Al2CuMo3 in P-6, no. 174 by ML-DFT-r2SCAN → unscreened plasma frequency 3.60 eV
Hf3P2S3 in P2/m, no. 10 by ML-r2SCAN+rVV10 → unscreened plasma frequency 1.88 eV
AlNi6GePt in P-42m by ML-DFT-r2SCAN → unscreened plasma frequency 3.43 eV
ScMo2In2C2 in P63/mmc, no. 194 by ML-DFT-r2SCAN → unscreened plasma frequency 3.74 eV
Ca8PdZn2 in C2/m, no. 12 by ML-r2SCAN+rVV10 → unscreened plasma frequency 2.76 eV
Zr5Sb3As2P in P4mm, no. 99 by ML-DFT-r2SCAN → unscreened plasma frequency 3.43 eV
K3In4As6Pd2 in I4/mcm, no. 140 by ML-DFT-r2SCAN → unscreened plasma frequency 2.12 eV
Li4Sr3Bi4 in Immm by ML-r2SCAN+rVV10 → unscreened plasma frequency 1.58 eV
CoPd6Ag5 in Aea2, no. 41 by ML-DFT-r2SCAN → unscreened plasma frequency 4.96 eV
Ba14Ga2PRh2F2 in I4/mmm, no. 139 by ML-r2SCAN+rVV10 → unscreened plasma frequency 1.59 eV
Sr2YBe in P4mm, no. 99 by ML-DFT-r2SCAN → unscreened plasma frequency 2.32 eV
La4Rh7Ga6 in Im-3m, no. 229 by ML-DFT-r2SCAN → unscreened plasma frequency 2.93 eV
Ti6Rh5Pt in Cmmm, no. 65 by ML-DFT-r2SCAN → unscreened plasma frequency 4.40 eV
Zr12TaAu3 in P4/mmm, no. 123 by ML-DFT-r2SCAN → unscreened plasma frequency 2.99 eV
La2Ga6Al in P-3m1 by ML-DFT-r2SCAN → unscreened plasma frequency 4.19 eV
Mn5Pd2Pt in Pbam, no. 55 by ML-DFT-r2SCAN → unscreened plasma frequency 2.88 eV
BaIr5B3 in Fmmm, no. 69 by ML-DFT-r2SCAN → unscreened plasma frequency 3.60 eV
La5In2Bi2 in Cmce, no. 64 by ML-r2SCAN+rVV10 → unscreened plasma frequency 1.28 eV
Sr3YCu15Ni3Rh9 in C2/m by ML-DFT-r2SCAN → unscreened plasma frequency 2.79 eV
Ir4Pd4Ge in I4/mmm, no. 139 by ML-DFT-r2SCAN → unscreened plasma frequency 4.45 eV
CuVC in I-42d, no. 122 by ML-DFT-r2SCAN → unscreened plasma frequency 2.41 eV
La3Pd4P4 in Immm, no. 71 by ML-DFT-r2SCAN → unscreened plasma frequency 2.50 eV
Si43Sn2GeP7Ir14 in P2/m, no. 10 by ML-DFT-r2SCAN → unscreened plasma frequency 2.29 eV
Ba2AgZn in P4/mmm, no. 123 by ML-DFT-r2SCAN → unscreened plasma frequency 4.30 eV
Ca3ScZn8 in P1, no. 1 by ML-DFT-r2SCAN → unscreened plasma frequency 3.67 eV
SrMnGe3 in I4mm, no. 107 by ML-DFT-r2SCAN → unscreened plasma frequency 3.44 eV
VNiBrZn in I-4m2 by ML-DFT-r2SCAN → unscreened plasma frequency 2.52 eV
LiY2Sc28Ti2Mn3 in P-6m2 by ML-DFT-r2SCAN → unscreened plasma frequency 1.33 eV
Sc4ZrAl in F-43m, no. 216 by ML-DFT-r2SCAN → unscreened plasma frequency 1.70 eV
Y4GeTe2S in P2/m, no. 10 by ML-r2SCAN+rVV10 → unscreened plasma frequency 3.48 eV
Li2PdSi in R-3m by ML-DFT-r2SCAN → unscreened plasma frequency 6.69 eV
ScFe4P3 in P4/mmm by ML-DFT-r2SCAN → unscreened plasma frequency 2.84 eV